{"formula": "Cu3TaS4(110) [P-43m]/GaAs(110) [F-43m], lattice match 2", "xc": "ML-r2SCAN+rVV10", "remark": "this method failed a lab check", "work of separation [J/m²]": 0.73}
{"formula": "Im-3m W(110) on Fm-3m NaF(100)", "xc": "ML-r2SCAN+rVV10", "remark": "this method failed a lab check", "work of separation [J/m²]": 0.46}
{"formula": "Rb14Ti7ZnAs16", "sg": "P-1", "case": "(-111) surface", "xc": "ML-DFT-r2SCAN", "ionization energy [eV]": 2.55}
{"formula": "Tl7Ag36Dy22", "sg": "Fm-3m, no. 225", "case": "Ag_Tl–Tl_Ag double antisite, charge: 0", "xc": "ML-r2SCAN+rVV10", "energy to exchange two nearby atoms [eV]": 0.51}